Estimated by a model fitted to DFT

Calculations on a film of lithium orthoniobate (100) on tin selenide (010) [Cmcm] with ML-r²SCAN+rVV10 yield a W_sep of 0.44 J/m².
Calculations on a film of LaRh(111) on TaIr₃(100) with ML-r²SCAN+rVV10 yield a W_sep of 3.77 J/m².
Calculations on Im-3m Nb(100) on P4/mmm TiAlN2(001) [rock salt (100)] with ML-r²SCAN+rVV10 yield a W_sep of 3.29 J/m².
With ML-r²SCAN+rVV10, we obtain for a film of barium germanate (001) on barium tungstate (101) a W_sep of 0.68 J/m².
Calculations on titanium aluminide (101) on top of rhenium diboride (112̄0) (rhenium diboride type) with ML-r²SCAN+rVV10 (remark: this method has passed no lab check, and failed one on pairs that react) yield a W_sep of 4.85 J/m².
Calculations on a film of rhodium(100) on beryllium telluride (100) with ML-r²SCAN+rVV10 (remark: this method failed a lab check: work of separation) yield a W_sep of 2.61 J/m².
Calculations on a film of titanium hydride (101) on CoPt(100) with ML-r²SCAN+rVV10 yield a W_sep of 3.93 J/m².
With ML-r²SCAN+rVV10, we obtain for I4/mcm Ba3TiS5(001) on F-43m CdSe(100) a W_sep of 0.99 J/m².
Calculations on a film of Ba₃GeO(010) on Sr₄As₂O(001) with ML-r²SCAN+rVV10 yield a W_sep of 0.71 J/m².
Calculations on a film of Ru₅Si₃(010) on gallium arsenide (100) with ML-r²SCAN+rVV10 (remark: this method failed a lab check: work of separation) yield a W_sep of 2.44 J/m².
Calculations on a film of thulium oxysulfide (0001) on aluminum arsenate (0001) with ML-r²SCAN+rVV10 yield a W_sep of 1.33 J/m².
Calculations on a film of dimolybdenum carbide (010) on tantalum nitride (101̄0) [P6̄2m] with ML-r²SCAN+rVV10 yield a W_sep of 5.1 J/m².